## solid solution of lead in platinum at a temperature of 600 K
ML-r2SCAN results
free energy of solute segregation to grain boundaries: -0.58 eV

## NaTbCl4 [P2/c]
ML-r2SCAN+rVV10 results
m$_{h}$*: 3.00 m0

## Si$_{0.6875}$Ge$_{0.25}$Sn$_{0.0625}$–Ge$_{0.9375}$Si$_{0.0625}$ heterointerface, strained to Ge (110)
ML-HSE06 + SOC results
remark: this method failed a lab check
CBM of Si$_{0.0625}$Ge$_{0.9375}$ relative to Si$_{0.6875}$Ge$_{0.25}$Sn$_{0.0625}$: 0.21 eV

## P-3m1 Ag2F(10-10) on Pbcn MgTe2O5(010)
ML-r2SCAN+rVV10 with HSE06 band edges results
remark: this method failed a lab check
n-type barrier height: 2.01 eV